Surrogate-model predictions

Calculations on Cl on C's site next to Zn on C's site in 3C-SiC [F-43m] with estimated HSE06 (remark: shallow levels aren't counted) yield a location of ε(+1/0) above the valence band edge of 2.05 eV.

With ML-predicted HSE06, we obtain for a gold atom occupying a germanium site next to phosphorus substituting for silicon in SiGe, ordered as zinc blende (the real alloy is random) (remark: shallow levels aren't counted) a ε(0/-1) referenced to the valence band edge of 0.67 eV.

Calculations on Al on N's site next to Y on Al's site in wurtzite AlN [P63mc] with surrogate HSE06 (remark: shallow levels aren't counted) yield a thermodynamic charge transition level (+3/+2) from the valence band of 2.02 eV.

With estimated HSE06, we obtain for an In atom occupying a Ga site next to Sr on the Ga site in cubic GaP (remark: shallow levels aren't counted) a transition level above valence band (0/-1) of 0.29 eV.

With surrogate r2SCAN, we obtain for the +3 state of interstitial Ta in Si3N4 (β-phase) an activation energy for migration of 0.71 eV.

Calculations on Sb at a site normally held by Ga as a nearest neighbour of the O vacancy in beta-Ga2O3 [C2/m] with ML-estimated HSE06 yield an equilibrium binding energy at the conduction band's bottom of 1.06 eV.

With ML-HSE06, we obtain for a nearest-neighbor pair of Cu on the Cd site and an Ag atom occupying a Cd site in cubic CdTe a binding energy (positive if they attract) (between neutral defects) of 0.16 eV.

Calculations on one F atom in place of a host S atom as a nearest neighbour of one Sr atom in place of a host W atom in tungstenite (WS2) [P63/mmc] with surrogate HSE06 yield a binding energy (positive if they attract) (Fermi level at the valence band's top) of 1.8 eV.

Calculations on a nearest-neighbor pair of Pd replacing a Si atom and C replacing a Si atom in diamond cubic Si with ML-estimated HSE06 (remark: shallow levels aren't counted) yield a thermodynamic charge transition level (0/-1) from the valence band of 0.95 eV.

Calculations on the In_Sn-Li_i pair in α-SnO [P4/nmm] with estimated HSE06 yield a binding energy (positive if they attract) (In_Sn(-1) + Li_i(+1) → In_Sn–Li_i(0)) of 0.3 eV.

With ML-predicted HSE06, we obtain for the nearest-neighbour pair of one H atom in an interstitial position and a single Ag atom replacing Si in quartz (SiO2) [P3221] (remark: shallow levels aren't counted) a transition level above valence band (0/-1) of 2.16 eV.

Calculations on Si in place of one N atom next to a Co atom at an interstitial site in h-BN [P63/mmc] with ML-HSE06 yield a binding energy associated with Si_N(-1) + Co_i(0) → Si_N–Co_i(-1) of 1.18 eV.

With ML-estimated r2SCAN, we obtain for the interstitial Sb atom in charge state -1 in garnet Y3Al5O12 a diffusion barrier of 0.63 eV.

Calculations on a single Co interstitial immediately neighbouring a single Cl atom replacing O in monoclinic ZrO2 with ML-predicted HSE06 yield a binding energy (positive if they attract) (between neutral defects) of 0.55 eV.

Calculations on interstitial carbon beside zirconium on the scandium site in cubic Sc2O3 [Ia-3] with ML-estimated HSE06 (remark: shallow levels aren't counted) yield a position of the +3/+2 level above the VBM of 2.61 eV.

Calculations on barium replacing a gallium atom next to carbon in place of one gallium atom in wurtzite GaN with surrogate HSE06 (remark: shallow levels aren't counted) yield a ε(+1/0) above the valence band maximum of 0.99 eV.